Estimates from a network trained on simulations for known or invented materials (not simulated directly):

At the ML-r2SCAN+rVV10 with HSE06 band edges level, the In(101)–monolayer WSSe (S side down) interface (remark: this method failed a lab check) shows a Schottky barrier height for electrons of 0.2 eV. According to ML-r2SCAN+rVV10 with HSE06 band edges, the NiSi2(110)–monolayer PdSe2 interface (remark: this method failed a lab check) has a Schottky barrier height for electrons of 1.0 eV. According to ML-r2SCAN+rVV10 with HSE06 band edges, the ZrTe2–monolayer ZrNCl interface (remark: this method failed a lab check) has a Schottky barrier height for electrons of 0.4 eV. At the ML-r2SCAN+rVV10 with HSE06 band edges level, monolayer HfSe2 on TiN(100) (remark: this method failed a lab check) shows a Schottky barrier height for electrons of 0.1 eV. At the ML-r2SCAN+rVV10 with HSE06 band edges level, monolayer antimonene on Cu(110) (remark: this method failed a lab check) shows a Schottky barrier height for electrons of 0.7 eV. According to ML-r2SCAN+rVV10 with HSE06 band edges, the Pd(100)–monolayer SnO interface (remark: this method failed a lab check) has a Schottky barrier height for electrons of 2.1 eV. At the ML-r2SCAN+rVV10 with HSE06 band edges level, the MoSi2(110)–monolayer BiOCl interface (remark: this method failed a lab check) shows a Schottky barrier height for electrons of -0.5 eV. According to ML-r2SCAN+rVV10 with HSE06 band edges, the Pd(110)–monolayer phosphorene interface (remark: this method failed a lab check) has a Schottky barrier height for electrons of 0.6 eV. At the ML-r2SCAN+rVV10 with HSE06 band edges level, the In(001)–monolayer PtTe2 interface (remark: this method failed a lab check) shows a Schottky barrier height for electrons of 0.7 eV. According to ML-r2SCAN+rVV10 with HSE06 band edges, the NiAl(110)–monolayer BiOCl interface (remark: this method failed a lab check) has a Schottky barrier height for electrons of 0.0 eV. At the ML-r2SCAN+rVV10 with HSE06 band edges level, the Nb2CS2–monolayer MoSSe (S side down) interface (remark: this method failed a lab check) shows a Schottky barrier height for electrons of 1.2 eV. At the ML-r2SCAN+rVV10 with HSE06 band edges level, the Re(0001)–monolayer BiOCl interface (remark: this method failed a lab check) shows a Schottky barrier height for electrons of -0.3 eV. At the ML-r2SCAN+rVV10 with HSE06 band edges level, the Y(0001)–monolayer arsenene interface (remark: this method failed a lab check) shows a Schottky barrier height for electrons of 1.1 eV. At the ML-r2SCAN+rVV10 with HSE06 band edges level, the VSe2–monolayer PtSe2 interface (remark: this method failed a lab check) shows a Schottky barrier height for electrons of 1.0 eV. According to ML-r2SCAN+rVV10 with HSE06 band edges, the ZrSiS–monolayer ZrSe3 interface (remark: this method failed a lab check) has a Schottky barrier height for electrons of 0.4 eV. According to ML-r2SCAN+rVV10 with HSE06 band edges, the Os(0001)–monolayer PtTe2 interface (remark: this method failed a lab check) has a Schottky barrier height for electrons of 1.0 eV. According to ML-r2SCAN+rVV10 with HSE06 band edges, the CoSi2(111)–monolayer BiOI interface (remark: this method failed a lab check) has a Schottky barrier height for electrons of 0.1 eV. At the ML-r2SCAN+rVV10 with HSE06 band edges level, the Td-MoTe2–monolayer ZrS3 interface (remark: this method failed a lab check) shows a Schottky barrier height for electrons of 0.2 eV. According to ML-r2SCAN+rVV10 with HSE06 band edges, the VN(100)–monolayer MoSi2N4 interface (remark: this method failed a lab check) has a Schottky barrier height for electrons of 0.2 eV. According to ML-r2SCAN+rVV10 with HSE06 band edges, the V(110)–monolayer MoS2 interface (remark: this method failed a lab check) has a Schottky barrier height for electrons of 0.9 eV. At the ML-r2SCAN+rVV10 with HSE06 band edges level, the Pd(110)–monolayer PbI2 interface (remark: this method failed a lab check) shows a Schottky barrier height for electrons of 0.9 eV. At the ML-r2SCAN+rVV10 with HSE06 band edges level, the Td-WTe2–monolayer α-In2Se3 (tetrahedral In down) interface (remark: this method failed a lab check) shows a Schottky barrier height for electrons of 0.7 eV. At the ML-r2SCAN+rVV10 with HSE06 band edges level, the Ru(11-20)–monolayer WSSe (Se side down) interface (remark: this method failed a lab check) shows a Schottky barrier height for electrons of 1.0 eV. According to ML-r2SCAN+rVV10 with HSE06 band edges, the Ti2CCl2–monolayer TiS3 interface (remark: this method failed a lab check) has a Schottky barrier height for electrons of 0.3 eV.